A fitted model's guesses for materials that may not exist

[ML-r2SCAN] ZrPt3In2 (P4/mmm): universal anisotropy index = 1.10
[ML-r²SCAN+U] tetragonal Ti₂ZnO₄ (I4₁/a, tetragonal): universal anisotropy index = 0.49
[ML-r2SCAN] tetragonal RuNi₃ (I4/mmm, tetragonal): universal anisotropy index = 0.92
[ML-r2SCAN] tetragonal RhFeCaP₂ (I4̄m2, tetragonal): universal anisotropy index = 0.40
[ML-r2SCAN] orthorhombic PdLa₄Si₃ (Imm2, orthorhombic): universal anisotropy index = 0.84
[ML-r2SCAN] Sc2CN (R-3m): universal anisotropy index = 0.126
[ML-r2SCAN] Cu2CrSn (P4/mmm): universal anisotropy index = 0.44
[ML-r2SCAN] Ca3ScAl8 (P-4m2): universal anisotropy index = 0.097